| formula | symmetry | method | visible light transmittance of a 10 nm film [%] |
|---|---|---|---|
| V-Ni-Pd compound VNi<sub>4</sub>Pd | F-43m, #216 | ML-r²SCAN | 13.2 |
| Sc-Ni-Hg compound ScNi<sub>2</sub>Hg<sub>2</sub> | I4/mmm, #139 | ML-r²SCAN | 24.3 |
| Ca<sub>6</sub>Ni<sub>12</sub>Pt<sub>18</sub>V<sub>15</sub>Yb<sub>4</sub> | P-62m, #189 | ML-r²SCAN | 18.4 |
| Pd3CuIn | Cmcm | ML-r²SCAN | 31.5 |
| Co<sub>2</sub>Fe<sub>13</sub>Sn<sub>8</sub>Sr<sub>3</sub>Y<sub>6</sub> | P-42m, #111 | ML-r²SCAN | 30.5 |
| Zr-Pt-Ag compound ZrPt<sub>4</sub>Ag<sub>3</sub> | Pmma, #51 | ML-r²SCAN | 18.8 |
| Ba2Pd4AgIn3 | I-42m | ML-r²SCAN | 43.6 |
| Mg-Al-Zn-Sn compound MgAl<sub>4</sub>Zn<sub>8</sub>Sn | R-3m, #166 | ML-r²SCAN | 10.1 |
| Mg3Ta2Ti3Nb4In6 | P1 | ML-r²SCAN | 20.8 |
| Ca6ZnSn3Te2Au | C2/m | ML-r²SCAN | 34.3 |
| hafnium tungsten carbide Hf<sub>3</sub>WC<sub>3</sub> | Cmcm, #63 | ML-r²SCAN | 28.6 |
| strontium silver fluoride SrAgF<sub>2</sub> | P-31c, #163 | ML-r2SCAN+rVV10 | 94 |
| Mg7Al23GaAg37 | C2/m | ML-r²SCAN | 20.7 |
| Ta4WRu3 | I4/mmm | ML-r²SCAN | 12.7 |
| yttrium lanthanum tungsten carbide YLaW<sub>2</sub>C<sub>3</sub> | Cm, #8 | ML-r²SCAN | 35.6 |
| Rh-Zn-In compound Rh<sub>9</sub>Zn<sub>2</sub>In | P4/mmm, #123 | ML-r²SCAN | 17.0 |
| Nb-Au-In-Al compound NbAuInAl | Pmmm, #47 | ML-r²SCAN | 26.0 |
| Ca-Pd-Au compound Ca<sub>6</sub>Pd<sub>5</sub>Au | Immm, #71 | ML-r²SCAN | 47.2 |
| Zr-Ta-Mn compound ZrTaMn<sub>4</sub> | R3m, #160 | ML-r²SCAN | 18.3 |
| Ca6PtAu5 | Cmmm | ML-r²SCAN | 41.6 |
| Bi-Cu-Al compound Bi<sub>2</sub>CuAl<sub>3</sub> | P6<sub>3</sub>/mmc, #194 | ML-r²SCAN | 11.9 |
| AsC<sub>4</sub>Ta<sub>2</sub>Ti<sub>4</sub> | P-4m2, #115 | ML-r²SCAN | 25.6 |
| TaAl2Ge | I-4 | ML-r²SCAN | 18.3 |
| Zn-In-Al compound Zn<sub>2</sub>InAl | Cmcm, #63 | ML-r²SCAN | 9.5 |
| Ga5AlAg | P4/mmm | ML-r²SCAN | 10.9 |
| vanadium zinc carbide VZnC | P4/nmm, #129 | ML-r²SCAN | 22.4 |
| CoIn<sub>2</sub>Ir<sub>2</sub>Y<sub>3</sub>Zn | Amm2, #38 | ML-r²SCAN | 25.0 |
| titanium tantalum carbide Ti<sub>3</sub>TaC<sub>4</sub> | Pm-3m, #221 | ML-r²SCAN | 28.5 |
| Na<sub>3</sub>P<sub>6</sub>Pd<sub>4</sub>Sn<sub>2</sub> | R-3m, #166 | ML-r²SCAN | 31.6 |
| magnesium ruthenium cobalt phosphide Mg<sub>2</sub>RuCoP | P4/nmm, #129 | ML-r2SCAN+rVV10 | 31.3 |
| Mg-Ag-Au compound MgAg<sub>4</sub>Au<sub>5</sub> | P4/mmm, #123 | ML-r²SCAN | 47.4 |
| Zr9Ru3S2N2 | Cm | ML-r²SCAN | 22.6 |